Estimates for ideal, clean interfaces

ZrB12(100)/ZnGeP2(100) | ML-estimated r2SCAN+rVV10 (remark: this method failed a lab check: work of separation) | ideal work of separation: 1.9 J/m2
LuIr2(100)/Nb3Te4(10-10) | ML-estimated r2SCAN+rVV10 | ideal work of separation: 2.62 J/m2
ZrB12(111)/LaZn5(0001) | ML-estimated r2SCAN+rVV10 | ideal work of separation: 4.28 J/m2
Zn(0001)/BaGeF6(10-10) | ML-estimated r2SCAN+rVV10 (remark: this method failed a lab check: work of separation) | ideal work of separation: 0.27 J/m2
BaNbO3(100)/RuAs2(101) | ML-estimated r2SCAN+rVV10 (remark: this method failed a lab check: work of separation) | ideal work of separation: 2.17 J/m2
CuAl2(110)/Ta(100) | ML-estimated r2SCAN+rVV10 | ideal work of separation: 3.76 J/m2
Mo2B(101)/HfRu(110) | ML-estimated r2SCAN+rVV10 | ideal work of separation: 4.78 J/m2
CsICl2(01-12)/BiInO3(010) | ML-estimated r2SCAN+rVV10 | ideal work of separation: 0.49 J/m2